Output of a DFT surrogate for real and hypothetical materials:

* amorphous La0.45Ti0.45Al0.1O1.72: ML-r²SCAN+rVV10 (remark: a learned potential made the glass) Young's modulus 96 GPa
* Ni0.54Mn0.22P0.16Si0.08 glass: ML-r2SCAN (remark: a learned potential made the glass; the modulus is about 15% above a fully relaxed glass's) Young's modulus 125 GPa
* amorphous Mo61B33W6: ML-r2SCAN (remark: a learned potential made the glass; the modulus is about 15% above a fully relaxed glass's) Young's modulus 254 GPa
* Zr0.6Fe0.25P0.15 glass: ML-r2SCAN (remark: a learned potential made the glass; the modulus is about 15% above a fully relaxed glass's) Young's modulus 98 GPa
* amorphous Se0.59As0.38S0.03: ML-r²SCAN+rVV10 (remark: a learned potential made the glass) Young's modulus 14.7 GPa
* amorphous B0.49Ni0.42Fe0.09: ML-r2SCAN (remark: a learned potential made the glass; the modulus is about 15% above a fully relaxed glass's) Young's modulus 190 GPa
* amorphous B0.83Fe0.17 (2.350 g/cc): ML-r²SCAN+rVV10 (remark: a learned potential made the glass) Young's modulus 298 GPa
* amorphous Zr65Se35: ML-r²SCAN+rVV10 (remark: a learned potential made the glass) Young's modulus 92 GPa
* amorphous Zr0.71Sr0.19W0.1O1.91: ML-r²SCAN+rVV10 (remark: a learned potential made the glass) Young's modulus 102 GPa
* Mo0.69Cu0.21Si0.1 glass: ML-r2SCAN (remark: a learned potential made the glass; the modulus is about 15% above a fully relaxed glass's) Young's modulus 169 GPa
* amorphous In0.5Zn0.31Ga0.19Ox: ML-r²SCAN+rVV10 (remark: a learned potential made the glass) Young's modulus 104 GPa
* amorphous Se0.55Sb0.33Si0.12: ML-r²SCAN+rVV10 (remark: a learned potential made the glass) Young's modulus 17.4 GPa
* amorphous Te0.42Ge0.33Sb0.25: ML-r²SCAN+rVV10 (remark: a learned potential made the glass) Young's modulus 28.7 GPa
* amorphous boron-carbon-nitrogen-hydrogen (23 at.% B, 33 at.% C, 14 at.% N and 30 at.% H, 2.013 g/cc): ML-r²SCAN+rVV10 (remark: a learned potential made the glass) Young's modulus 161 GPa
* amorphous Zr73Ba20Pd7 oxide: ML-r²SCAN+rVV10 (remark: a learned potential made the glass) Young's modulus 100 GPa
* amorphous Se0.39Sb0.37Te0.24: ML-r²SCAN+rVV10 (remark: a learned potential made the glass) Young's modulus 19.8 GPa
* amorphous S0.78Ag0.12Se0.1: ML-r²SCAN+rVV10 (remark: a learned potential made the glass) Young's modulus 17.3 GPa
* amorphous In0.79Ge0.11Lu0.07Zn0.03O1.54: ML-r²SCAN+rVV10 (remark: a learned potential made the glass) Young's modulus 105 GPa
* amorphous Si0.79P0.12Al0.09O2.02: ML-r²SCAN+rVV10 (remark: a learned potential made the glass) Young's modulus 66 GPa
* amorphous Hf69Zr16Ta8Al7 oxide: ML-r²SCAN+rVV10 (remark: a learned potential made the glass) Young's modulus 146 GPa
* amorphous Zr0.43N0.28B0.17H0.12 (3.049 g/cc): ML-r²SCAN+rVV10 (remark: a learned potential made the glass) Young's modulus 284 GPa
* amorphous SiN (atomic ratio Si:N = 80:20, 2.593 g/cc): ML-r²SCAN+rVV10 (remark: a learned potential made the glass) Young's modulus 144 GPa
* amorphous lutetium lanthanum aluminum oxynitride (La/(Lu+La+Al) = 0.25, Al/(Lu+La+Al) = 0.21, N/(N+O) = 0.59): ML-r²SCAN+rVV10 (remark: a learned potential made the glass) Young's modulus 106 GPa
* Co0.72B0.18Y0.1 glass: ML-r2SCAN (remark: a learned potential made the glass; the modulus is about 15% above a fully relaxed glass's) Young's modulus 138 GPa